{"formula": "Er4MgCdTe4S4", "sg": "Fd-3m", "xc": "ML-r2SCAN+rVV10", "shear modulus G [GPa]": 23.8}
{"formula": "zinc monoxide (ZnO)", "sg": "No. 186", "case": "N dopant on an O site", "xc": "ML-hybrid DFT (HSE06)", "remark": "further charges may be stable", "(+1/0) donor level above the valence band [eV]": 0.44}
{"formula": "Pa5CrTe2", "sg": "No. 140", "case": "(100)-oriented surface", "xc": "ML-DFT (r2SCAN)", "Ead of O using r²SCAN [eV]": -3.12}
{"formula": "BaCdF4", "sg": "No. 63", "xc": "ML-DFT (r2SCAN)", "predicted VBM–CBM gap [eV]": 4.58}
{"formula": "NiWSiO6", "sg": "No. 2", "xc": "ML-hybrid DFT (HSE06)", "optical dielectric constant": 4.31}
{"formula": "TiNi3/GaN(0001) Schottky contact", "xc": "ML-r2SCAN with HSE06 band edges", "remark": "this method failed a lab check", "n-type Schottky barrier [eV]": 1.06}
{"formula": "CaMnCr2Si8O20", "sg": "No. 2", "xc": "ML-r2SCAN+U", "electron effective mass [m_0]": 9.9}
{"formula": "PrAg2Ga", "sg": "No. 166", "xc": "ML-DFT (r2SCAN)", "plasma energy [eV]": 4.64}
{"formula": "FrAg2AuS2", "sg": "C2/m", "xc": "ML-r2SCAN+rVV10", "effective hole mass [m_0]": 0.65}
{"formula": "Fe(100) (Im-3m)/Bi2Te3(0001) (R-3m) interface", "xc": "ML-r2SCAN+rVV10 with HSE06 band edges", "remark": "this method failed a lab check", "n-type Schottky barrier [eV]": -0.67}
{"formula": "film of Sb(0001) on C-terminated WC(0001)", "xc": "ML-r2SCAN+rVV10", "remark": "this method failed a lab check", "work of separation W_sep [J/m2]": 1.75}
{"formula": "Hf2VCuSn2", "sg": "No. 156", "xc": "ML-DFT (r2SCAN)", "plasma energy [eV]": 1.54}
{"formula": "TaSe2/1L-MoTe2 junction", "xc": "ML-r2SCAN+rVV10", "energy per unit area to separate the interface into unrelaxed slabs [J/m2]": 0.34}
{"formula": "Y3Si on amorphous Al2O3 with 4.5 O/nm² between them", "xc": "ML-DFT (r2SCAN)", "remark": "a learned potential made the glass", "work per unit area to separate the interface without relaxation [J/m2]": 3.34}
{"formula": "largely disordered IrSr/a-Al2O3 gate stack, with 2 O/nm² at the interface", "xc": "ML-DFT (r2SCAN)", "remark": "a learned potential made the glass; this method failed a lab check", "effective work function [eV]": 3.21}
{"formula": "B21H16NOP", "sg": "P-1", "xc": "ML-r2SCAN+rVV10", "predicted VBM–CBM gap [eV]": 3.48}
{"formula": "amorphous SiO2/HfO2 with an oxide layer of 75% Pm and 25% Sr", "xc": "ML-DFT (r2SCAN)", "remark": "a learned potential made the glass; this method failed a lab check; the HfO2 is largely crystalline", "ΔVT [V]": -0.748}
{"formula": "Hf", "sg": "Im-3m", "case": "dilute Te solute", "xc": "ML-DFT (r2SCAN)", "enthalpy of dissolution of the solute from its elemental form [eV]": -0.47}
{"formula": "W4Bi3", "sg": "No. 12", "case": "(001)-oriented surface", "xc": "ML-DFT (r2SCAN)", "surface energy per unit area [J/m2]": 0.09}
{"formula": "Li2Ni3(PO4)2(OH)2", "sg": "C2/m", "xc": "ML-r2SCAN+U", "effective hole mass [m_0]": 6.0}
{"formula": "NaTi3Fe8P4N12", "sg": "No. 10", "xc": "ML-DFT (r2SCAN)", "shear modulus G [GPa]": 100}
{"formula": "Ca3NSe2", "sg": "R3", "xc": "ML-r2SCAN+rVV10", "ΔEf [eV atom⁻¹]": -1.72}
{"formula": "amorphous Ta75Al19Si6 oxynitride with 50% N", "xc": "ML-DFT (r2SCAN)", "remark": "a learned potential made the glass", "static dielectric constant": 20.9}
{"formula": "NaTaO3/LaAlxSc1−xO3 (x = 0.5) heterostructure (substrate: LSAT(001))", "xc": "an ML model of a dielectric-dependent hybrid with spin–orbit coupling", "remark": "this method failed a lab check", "conduction band offset of LaAl0.5Sc0.5O3 with respect to NaTaO3 [eV]": 2.22}